formula; space group; theory; remark; estimated electronic band gap [eV]
NdBe₂BN₃H; Ama2; ML-r2SCAN+rVV10; 4f levels left out; 2.22
NaLaOSe; P6̄; ML-r2SCAN+rVV10; -; 3.05
KPaCl6; C2/m; ML-r2SCAN+rVV10; -; 2.85
MgCrP; Pnma; ML-r2SCAN; -; 0.00
K3SiF7; Cm; ML-r2SCAN; -; 7.01
MnIr2Tc; Fm-3m; ML-r2SCAN; -; 0.00
Sr₃Cu₂Zn₄; C2/m; ML-r2SCAN; -; 0.00
MnRh₅Sb; P4/mmm; ML-r2SCAN; -; 0.00
YbPdRh; P-62m; ML-r2SCAN; -; 0.00
Mn₃Fe₃Ge₈Pt₄Au₆; Amm2; ML-r2SCAN; -; 0.00
BaTa₈O₁₂; R3̄; ML-r2SCANh; -; 0.99
BaAuSnF₇; Pc; ML-r2SCAN; -; 1.71